Estimates, from a fitted model

Table. ML-estimated average atomic volume [Å³].
KSnRhS4 (Imma) is 23.4
CuC is 11.73
Mg2Ni2GdN is 15.47
ScHf3S2OF9 is 15.19
SnH5C6S2N5 (C2/c) is 14.15
ZnCu2SO6 is 11.69
Ag3Al3Sb4 is 23.1
SbPtC is 16.55